The following values are all machine-learning estimates of the named functional's results, rather than calculations or measurements. Some random noise has been added.

System: Ag(111) on LaAlO3(10-14) (rhombohedral perovskite structure) with a sheet density of 1.2e15 Mg atoms per cm² where the two meet (remark: this method failed a lab check: a work of adhesion's change between two substrates); functional: ML-r2SCAN+rVV10; relaxed interfacial work of separation: 1.2 J m⁻².
Our ML-r2SCAN+rVV10 estimate of the relaxed film-substrate work of separation for the Bi(0001)/MgB-ended MgB2(10-14) (aluminium diboride structure) interface with 1.4e15 B atoms per square centimetre (remark: this method has passed no lab check, and failed one on pairs that react) is about 0.56 J m⁻².
Modelling ZrO2(101) (tetragonal zirconia structure) covered first with 1/4 ML of S and then with Co(0001) (remark: this method failed a lab check: a work of adhesion's change between two substrates) with ML-r2SCAN+rVV10, one finds that the film-substrate work of separation (including relaxation, with the impurity remaining on the surface where it is more stable) is about 0.3 J m⁻².
ML-r2SCAN+rVV10 predicts the relaxed separation energy per unit area for the W(110)/YF3(001) (β-YF3 structure) stack with an amount of C equivalent to 2/3 ML between the layers (remark: this method failed a lab check: a work of adhesion's change between two substrates) to be 1.05 J m⁻².
With the ML-DFT-r2SCAN functional, the relaxed work of separation (cost per unit area of detaching the film, with the impurity on the more favourable face) for LaPO4(001) (monazite structure) coated with Ir(111), with O at 0.21 monolayer coverage at the boundary (remark: not checked against measurements) works out to 0.41 J m⁻².
Here the impurity-modified work of separation for Cu(111) on TiSi-ended Ti5Si3(0001) (Mn5Si3 structure) with 6.3 atoms of Cl per square nanometre where the two meet (remark: not checked against measurements) is given by ML-DFT-r2SCAN as 0.25 J m⁻².
The ML-DFT-r2SCAN prediction for the interfacial work of separation (both surfaces relaxed, impurity retained by the one that binds it more strongly) of the Ti(0001)-on-TiB(210) (FeB structure) interface carrying 4.3 Cl atoms per square nanometre (remark: not checked against measurements) is 1.72 J m⁻².
We consider Cu(111) on ZrO2(-111) (baddeleyite structure) with 1 ML of S between them (remark: not checked against measurements), for which the ML-DFT-r2SCAN interfacial work of separation is 0.2 J m⁻².
